Surrogate-model predictions

We ran ML-estimated HSE06 on As at a site normally held by O immediately neighbouring an extra Li atom between lattice sites in monoclinic HfO2 (space group P21/c) and found that its pair binding energy for a Fermi level at the conduction band's bottom is 0.37 eV.
We ran surrogate HSE06 on S at an O site paired with an extra, interstitial Be atom in alpha-Al2O3 (space group R-3c) and found that its binding energy of the pair in charge state +4 is -0.97 eV.
We ran ML-predicted HSE06 on Li at a site normally held by Al directly beside As occupying one N site in wurtzite AlN (remark: shallow levels aren't counted) and found that its charge transition level (+4/+3) below the conduction band minimum is 4.91 eV.
When the O_Si substitutional defect and Te on the C sublattice on neighbouring sites in 4H-SiC is calculated with surrogate HSE06, the binding energy (positive if they attract) (O_Si(-2) + Te_C(0) → O_Si–Te_C(-2)) is 3.67 eV.
When arsenic substituting for indium next to substitutional phosphorus on the indium sublattice in zinc-blende InP (space group F-43m) is calculated with ML-HSE06, the binding energy at E_F = mid-gap is 0.3 eV.
When Li at an interstitial site immediately neighbouring the As-on-Si substitution in alpha-quartz SiO2 (space group P3221) is calculated with ML-HSE06, the binding energy of the complex formed via As_Si(-1) + Li_i(-1) → As_Si–Li_i(-2) is 0.74 eV.
We ran surrogate HSE06 on a C atom occupying an As site paired with F on the As site in zinc-blende GaAs (remark: shallow levels aren't counted) and found that its ε(0/-1) − E_V is 0.96 eV.
When silver substituting for zirconium paired with a magnesium atom occupying a zirconium site in m-ZrO2 is calculated with estimated HSE06, the reaction energy gain for Ag_Zr(-3) + Mg_Zr(-2) → Ag_Zr–Mg_Zr(-5) is -0.83 eV.